Machine-learning estimates, not calculations

{"compound": "ZnTe", "system": "Co interstitial carrying total charge +1, zinc-blende", "method": "ML-estimated r2SCAN", "migration energy [eV]": 0.5}
{"compound": "SiC", "space_group": "P63mc", "system": "Mg migration by the vacancy mechanism, 4H, on Si's site, paired with a vacancy of Si, charge +2", "method": "ML-r2SCAN", "migration enthalpy [eV]": 4.95}
{"compound": "HfO2", "space_group": "P21/c", "system": "interstitial In atoms in charge state +3, monoclinic", "method": "ML-estimated r2SCAN", "migration energy [eV]": 2.36}
{"compound": "YOF", "space_group": "R-3m", "system": "Cr migration by the interstitial mechanism, rhombohedral, charge +2", "method": "estimated HSE06", "migration barrier [eV]": 1.93}
{"compound": "ZrSiO4", "space_group": "I41/amd", "system": "+1 state of the interstitial In atom, zircon-type", "method": "surrogate HSE06", "kinetic barrier to long-range diffusion [eV]": 0.23}
{"compound": "Al2O3", "system": "+1 state of mobile interstitial Ni, θ-phase", "method": "surrogate r2SCAN", "migration barrier [eV]": 0.16}
{"compound": "zinc-blende ZnS", "system": "-1 state of Hf substituting Zn and migrating via a Zn vacancy", "method": "ML-r2SCAN", "long-range migration barrier [eV]": 1.71}